# A fitted model's guesses for materials that may not exist

Q: What does ML-r²SCAN with HSE06 band edges give for the N(O) defect in Sn7GeO16 in Immm (growth conditions most conducive to defect formation) (remark: further charges may be stable)?
A: The defect formation energy E^f for a mid-gap Fermi level is 2.75 eV.

Task: estimate the ML model of the study of a defect (r²SCAN, against HSE06's band edges) result for Sn on Ga's site in InGaS3 in P61 (remark: further charges may be stable).
Answer: formation energy of the defect with the Fermi level at mid-gap, under growth conditions that favour it 0.48 eV

Task: estimate the ML-r²SCAN+rVV10 with HSE06 band edges result for the B(Hg) defect in Mg2HgSe3 in Cc (growth conditions most conducive to defect formation) (remark: further charges may be stable).
Answer: defect formation energy E^f for a mid-gap Fermi level 1.10 eV

Task: estimate the ML model of the study of a defect (r²SCAN, against HSE06's band edges) result for Sn on Bi's site in Bi4O4Se3 in Amm2 (remark: further charges may be stable).
Answer: formation energy of the defect with the Fermi level at mid-gap, under growth conditions that favour it 1.32 eV

Task: estimate the ML model of the study of a defect (r²SCAN+rVV10, against HSE06's band edges) result for the P(Si) defect in SiS2 in Ibam (remark: further charges may be stable).
Answer: formation energy of the defect with the Fermi level at mid-gap, under growth conditions that favour it 1.12 eV

Q: What does ML-r²SCAN with HSE06 band edges give for Sn on Ge's site in SnGeO4 in Cmmm (in the growth that favours it most) (remark: further charges may be stable)?
A: The defect formation energy E^f for a mid-gap Fermi level is 0.05 eV.

Q: What does ML-r²SCAN with HSE06 band edges give for the N(O) defect in TiTa3O6 in R-3 (growth conditions most conducive to defect formation) (remark: further charges may be stable)?
A: The defect formation energy E^f for a mid-gap Fermi level is 0.75 eV.

Q: What does ML-r²SCAN with HSE06 band edges give for the Nd(Cd) defect in Cu2CdGeSe2S2 in Fmm2 (growth conditions most conducive to defect formation) (remark: further charges may be stable)?
A: The defect formation energy E^f for a mid-gap Fermi level is 1.30 eV.

Task: estimate the ML-r²SCAN with HSE06 band edges result for the La(i) defect in La4Al2O9 in P21/c (growth conditions most conducive to defect formation) (remark: further charges may be stable).
Answer: defect formation energy E^f for a mid-gap Fermi level -0.89 eV

Task: estimate the ML-r²SCAN with HSE06 band edges result for Cl on O's site in CaSiO3 in P-1 (in the growth that favours it most) (remark: further charges may be stable).
Answer: defect formation energy E^f for a mid-gap Fermi level 1.55 eV

Q: What does an ML model of the study of a defect (r²SCAN, against HSE06's band edges) give for the O(i) defect in Ba4Ti3O10 in Fmm2 (remark: further charges may be stable)?
A: The formation energy of the defect with the Fermi level at mid-gap, under growth conditions that favour it is 2.07 eV.

Q: What does ML-r²SCAN with HSE06 band edges give for the V(Ru) defect in ZrRuZn4 in F-43m (growth conditions most conducive to defect formation) (remark: further charges may be stable)?
A: The defect formation energy E^f for a mid-gap Fermi level is 1.31 eV.